These calculated values have been blurred a little, so none is exact.

Using approximate r2SCAN meta-GGA, we find that the metastable E(−/2−) - E_VBM for B on Ge's site next to interstitial H in zinc-blende SiGe (F-43m, an ordered alloy) is about 0.79 eV.
With the approximate r2SCAN meta-GGA functional, the metastable E(2−/3−) - E_VBM for a tantalum atom occupying a hafnium lattice site in polar orthorhombic hafnium oxide (Pca2_1) (remark: some electrons of Ta_Hf(-3) may be the host's own) works out to 4.22 eV.
Modelling Hf on Zr's site next to N on O's site in monoclinic ZrO2 (P21/c) with approximate HSE06 hybrid DFT, one finds that the metastable E(3+/2+) - E_VBM is 1.89 eV.
When the oxygen vacancy in sapphire (alumina) is treated with approximate HSE06 hybrid DFT, the metastable E(−/2−) - E_VBM is about 7.82 eV.
For reference, the approximate HSE06 hybrid DFT metastable E(0/−) - E_VBM for C on O's site next to Zr on Hf's site in HfO2 (Pca21) is about 2.8 eV.
Next is a scandium atom occupying a hafnium lattice site adjacent to a lanthanum atom occupying a hafnium lattice site in monoclinic hafnium oxide (P2_1/c) (remark: the host may rearrange around La_Hf–Sc_Hf(0)), where approximate HSE06 hybrid DFT puts the metastable E(0/−) - E_VBM at about 1.69 eV.
Approximate r2SCAN meta-GGA predicts the metastable E(+/0) - E_VBM for the tellurium vacancy in zinc-blende cadmium telluride to be -0.03 eV.
Based on approximate HSE06 hybrid DFT, the metastable E(+/0) - E_VBM for F on O's site next to Sr on Hf's site in monoclinic HfO2 (P21/c) (remark: the host may rearrange around F_O–Sr_Hf(+1)) is estimated at 1.4 eV.
Approximate r2SCAN meta-GGA metastable E(+/0) - E_VBM for P on Si's site next to a vacancy of N in beta-Si3N4 (P63/m) (remark: P_Si–v_N can rearrange into a lower defect): about 1.4 eV.
With approximate r2SCAN meta-GGA, the metastable E(3+/2+) - E_VBM for a silicon atom occupying a lanthanum lattice site adjacent to a hafnium atom occupying a lanthanum lattice site in hexagonal lanthanum oxide is -0.9 eV.
At the approximate r2SCAN meta-GGA level, the metastable E(2+/+) - E_VBM for a native carbon interstitial adjacent to a beryllium substitutional in C (carbon) (Fd-3m) (remark: Be_C–C_i(+2) has rearranged away from the named sites) is 2.12 eV.
Here the metastable E(+/0) - E_VBM for an indium atom occupying a zinc lattice site adjacent to a fluorine atom occupying an oxygen lattice site in zincite (zinc oxide) is given by approximate HSE06 hybrid DFT as 2.8 eV.
In this work, the metastable E(2+/+) - E_VBM for the nitrogen vacancy in beta-silicon nitride at the approximate r2SCAN meta-GGA level is about -0.29 eV.
